A machine-learned model estimated all of the following values to approximate the stated functional; they are not calculations or measurements. Some random noise has been added.

If you need the relaxed interfacial work of separation for Ru(0001) on TaB(111) (CrB type) with titanium at a coverage of 0.60 ML between them (remark: this method has passed no lab check, and failed one on pairs that react), ML-predicted r2SCAN+rVV10 gives 5.3 J/m².
Within the ML-predicted DFT (r2SCAN) approximation, the work of separation (relaxed separated slabs minus the joined interface, per unit area, with the impurity on its preferred side) for TiN(001) on ZnTiO3(10-14) (ilmenite type) with oxygen at a coverage of 2/3 ML where the two meet (remark: not checked against measurements) takes the value about 0.3 J/m².
Turning to the Na(110)/B-ended MoB2(0001) (rhombohedral MoB2 type) stack with an amount of magnesium equivalent to 1.00 ML between the layers (remark: not checked against measurements), the ML-predicted DFT (r2SCAN) work of separation after relaxation amounts to 0.8 J/m².
The ML-predicted DFT (r2SCAN) number for the work of adhesion (energy per area to part the interface into relaxed surfaces, leaving the impurity where the energy is lower) of the interface between V(110) and Y2O3(110) (bixbyite type) containing 8.8 atoms/nm² of nitrogen (remark: not checked against measurements) is about 1.10 J/m².
We report the ML-predicted r2SCAN+rVV10 impurity-modified work of separation for Ru(0001) on Si3N4(10-10) (β-silicon nitride structure) with 0.36 ML of hydrogen where the two meet (remark: this method failed its lab check) as 1.7 J/m².
Applied to the interface between Re(0001) and TiO2(101) (rutile structure) containing 13.0 atoms of hydrogen per square nanometre (remark: not checked against measurements), ML-predicted DFT (r2SCAN) gives the work of separation after relaxation as 0.2 J/m².
Turning to the interface between CuZn(110) and Zr-ended Zr2SnC(0001) (211 MAX type) containing fluorine impurities at 1.3e15 cm⁻² (remark: not checked against measurements), the ML-predicted DFT (r2SCAN) relaxed work of separation amounts to 0.17 J/m².
ML-predicted DFT (r2SCAN) predicts the relaxed separation work (lower of the values for leaving the impurity on the film or on the substrate) for Sn(100) in contact with Ta-ended Ta2N(0001) (ε-Fe2N type) across an interface containing 0.83 ML of silicon (remark: not checked against measurements) to be about 1.31 J/m².
We consider Cr(110) on SrF2(111) (fluorite type) with 6.1 atoms of fluorine per square nanometre between them (remark: this method failed a lab check: a work of adhesion's change between two substrates), for which the ML-predicted r2SCAN+rVV10 relaxed adhesion energy (work per area to split the interface, minimized over which surface keeps the impurity) is 0.7 J/m².
This section concerns the Sb(0001)/La2SiO5(100) (X1 oxyorthosilicate type) interface after the addition of chromium at an areal density of 4.8 nm^-2 (remark: this method failed a lab check: a work of adhesion's change between two substrates), whose relaxed work of separation (cost per unit area of detaching the film, with the impurity on the more favourable face) in ML-predicted r2SCAN+rVV10 is 0.3 J/m².
In the ML-predicted r2SCAN+rVV10 description of TiN(001) deposited over boron at 13.7 atoms per nm² on Ti-ended TiB2(0001) (aluminium diboride type) (remark: this method has passed no lab check, and failed one on pairs that react), the work of separation (relaxed, with the impurity staying on whichever surface gives the lower energy) is 2.40 J/m².
The ML-predicted r2SCAN+rVV10 work of separation for the Os(0001)/B-ended ScB2(0001) (aluminium diboride type) interface after the addition of 11.7 nitrogen atoms per square nanometre (remark: this method has passed no lab check, and failed one on pairs that react) is 1.8 J/m².
With exchange and correlation described by ML-predicted DFT (r2SCAN), the work of separation for the Ir(111)-on-SrO(110) (rock salt type) interface carrying boron at an areal density of 4.5 nm^-2 (remark: not checked against measurements) is about 2.76 J/m².
With ML-predicted r2SCAN+rVV10, the relaxed work of separation for the Ir(111)/Sr2TiO4(001) (K2NiF4 type) stack with oxygen at 0.46 monolayer coverage between the layers (remark: this method failed a lab check: a work of adhesion's change between two substrates) is about 0.98 J/m².
In ML-predicted DFT (r2SCAN), the work of separation (relaxed, with the impurity staying on whichever surface gives the lower energy) associated with a film of Ir(001) on Ta3N5(011) (pseudobrookite type) with oxygen at a dose of 5.3e14 cm^-2 at the interface (remark: not checked against measurements) is about 1.40 J/m².
